Approximate values from a learned model for known or invented materials.

| compound | space group | case | method | remark | result |
|---|---|---|---|---|---|
| CdZnGe2As4 | I-4 | - | ML-r2SCAN+rVV10 | without LO-TO splitting | highest phonon wavenumber at q = 0 (without LO–TO splitting) 273 1/cm |
| Sr3ZrO5 | C2/m, #12 | - | ML-r2SCAN, quasi-harmonic to first order | - | mean linear thermal expansion coefficient at 300 K from r2SCAN 10.3 10⁻⁶/K |
| Rb2Mg2Te3 | Pnma, #62 | - | ML-r2SCAN+rVV10 | - | directionally averaged lattice thermal conductivity κ_l at 300 K for a monoisotopic composition (Peierls–Boltzmann equation, r2SCAN) 0.60 W m-1 K-1 |
| NaLiTe | P4/nmm, #129 | (001) slab | ML-r2SCAN+rVV10 | - | surface energy per unit area 0.30 J m-2 |
| non-crystalline SbSe (atomic ratio Sb:Se = 33:67) | - | - | ML-r2SCAN+rVV10 | a learned potential made the glass | formation energy per atom -0.13 eV per atom |
| MgY/SiGe (001) stack | - | - | ML-r2SCAN meta-GGA | - | specific interfacial energy -1.25 J m-2 |
| non-crystalline SbTeSe (atomic ratio Sb:Te:Se = 17:52:31) | - | - | ML-r2SCAN+rVV10 | a learned potential made the glass | formation energy per atom 0.02 eV per atom |
| Ba3MgGe2O8 | P-3, #147 | magnesium vacancy (V_Mg) diffusion, ion charge: 2, path: the easiest | ML-r2SCAN on a learned potential's paths | - | activation energy for migration 2.32 eV |
| ThMn2Ga2 | I4/mmm, #139 | - | ML-r2SCAN meta-GGA | - | shear modulus μ 59 GPa |
| BaTiAg4 | Cmmm, #65 | - | ML-r2SCAN meta-GGA | - | estimated band gap 0.00 eV |
| PtGe (platinum monogermanide) | Pnma, #62 | - | ML-PBEsol with spin–orbit coupling | - | resistivity ρ at 300 K 24.8 uOhm cm |
| Pb3(PO4)2 (trilead bis(orthophosphate)) | P3m1, #156 | neutral lead monovacancy (VPb), Pb-rich limit | ML-r2SCAN meta-GGA | - | E_f 5.13 eV |
| InSbSe | P-1, #2 | temperature: 300 | ML-r2SCAN+rVV10 | - | directionally averaged lattice thermal conductivity κ_l at 300 K for a monoisotopic composition (Peierls–Boltzmann equation, r2SCAN) 3.00 W m-1 K-1 |
| WO3 (tungstia) | P21/c, #14 | (110) slab, from the bulk band edges | ML-HSE06 hybrid DFT | - | ionization potential (IP) 9.35 eV |
| non-crystalline GeTeSeS (atomic ratio Ge:Te:Se:S = 32:26:20:22) | - | - | ML-r2SCAN with HSE06's shift | a learned potential made the glass; this method failed a lab check | estimated Tauc optical gap 1.04 eV |
| hexagonal Nb4AlC3 (0001) on trigonal Pr2O3 (0001) | - | - | ML-r2SCAN+rVV10 | this method failed a lab check | work of separation per unit area 1.86 J m-2 |
| BaHgS2 | I4/mcm, #140 | - | ML-evGW0 | - | estimated band gap 3.02 eV |
| Si12H14N2O | P21, #4 | - | ML-r2SCAN+rVV10 | - | enthalpy of formation -0.20 eV per atom |
| Sr2HgO2Cl2 | C2/m, #12 | - | ML-r2SCAN meta-GGA | - | enthalpy of formation -2.36 eV per atom |
| B9H7BrCuN3O2 | P-1, #2 | (010) slab, from the bulk band edges | ML-HSE06 hybrid DFT | - | ionization potential (IP) 5.93 eV |
| In0.6875Al0.3125P/In0.125Al0.125Ga0.75P heterojunction, strained to GaAs (001) | - | - | ML-HSE06 with spin–orbit coupling | this method failed a lab check | ΔE_c (In0.125Al0.125Ga0.75P relative to In0.6875Al0.3125P) -0.16 eV |
| CsHf2V3O12 | P213, #198 | - | ML-r2SCAN meta-GGA | - | compression modulus 77 GPa |
| 1L-InSe/Cr (110) interface | - | - | ML-r2SCAN+rVV10 with HSE06 band edges | this method failed a lab check | barrier height Φ_Bn 0.93 eV |
| Sb (elemental antimony) | R-3m, #166 | dilute As solute | ML-r2SCAN+rVV10 | - | solution energy referenced to the solute's elemental chemical potential 0.11 eV |
| Cs3Sr2F7 | I4/mmm, #139 | cesium monovacancy (VCs), at the chemical potential limit most favorable to the defect | ML-r2SCAN with HSE06 band edges | further charges may be stable | defect formation energy E^f for a mid-gap Fermi level -0.81 eV |
| CsK2TaTe4 | I-42m | (110) surface | ML-r2SCAN+rVV10 | - | surface energy per unit area 0.24 J m-2 |
| Nb3Al10Pb3O24 | P-6, #174 | niobium monovacancy (VNb), at the chemical potential limit most favorable to the defect | ML-r2SCAN+rVV10 with HSE06 band edges | further charges may be stable | defect formation energy E^f for a mid-gap Fermi level 1.35 eV |
| Na3SiS3 | P21/c | (013) surface | ML-r2SCAN+rVV10 | - | surface energy per unit area 0.45 J m-2 |
| 1L-SnO/AuIn2 (111) interface | - | - | ML-r2SCAN+rVV10 with HSE06 band edges | this method failed a lab check | barrier height Φ_Bn 1.69 eV |
| non-crystalline Zn–Ga–In–Sn–O (15.5 at.% Zn, 10.9 at.% Ga, 10.1 at.% In, 5.5 at.% Sn and 58 at.% O) | - | - | ML-r2SCAN+rVV10 | a learned potential made the glass | elastic modulus 107 GPa |
| non-crystalline Si–Ca–O–N (27.5 at.% Si, 16.2 at.% Ca, 26.5 at.% O and 29.8 at.% N) | - | - | ML-r2SCAN+rVV10 | a learned potential made the glass | elastic modulus 119 GPa |
| V (vanadium metal) | P63/mmc, #194 | dilute Ta solute | ML-r2SCAN meta-GGA | - | solution energy referenced to the solute's elemental chemical potential 0.14 eV |